Formula & Symmetry & Theory & Conduction-band spin-splitting coefficient α [eV Å] \\
\hline
Np3Ta2B6At2O22 & P-1 & ML-r²SCAN + spin-orbit coupling & 0.000 \\
Ge4 O9 & Pca2$_{1}$, No. 29 & ML-r²SCAN + spin-orbit coupling & 0.046 \\
C$_{19}$H$_{15}$NO$_{3}$S & P$\bar{1}$, No. 2 & ML-r²SCAN + spin-orbit coupling & 0.000 \\
Br4 Np1 & C2/m, No. 12 & ML-r²SCAN + spin-orbit coupling & 0.000 \\
H2 Na1 Rb1 Se2 & I4/m, No. 87 & ML-r²SCAN + spin-orbit coupling & 0.000 \\
C16H12BrNO & P-1 & ML-r²SCAN + spin-orbit coupling & 0.000 \\
C18H36I20Se4 & P-1 & ML-r²SCAN + spin-orbit coupling & 0.000 \\
Na1 O2 Rh1 & P6$_{3}$/mmc, No. 194 & ML-r²SCAN + spin-orbit coupling & 0.000 \\
ordered CaS$_{0.5}$Se$_{0.5}$ & R$\bar{3}$m, No. 166 & ML-r²SCAN + spin-orbit coupling & 0.000 \\
Bi2 Cl7 Cs1 & Cmmm, No. 65 & ML-r²SCAN + spin-orbit coupling & 0.000 \\
C$_{8}$H$_{10}$N$_{2}$ & P2$_{1}$/c, No. 14 & ML-r²SCAN + spin-orbit coupling & 0.000 \\
CsMo3Br3Cl4 & P-31c & ML-r²SCAN + spin-orbit coupling & 0.000 \\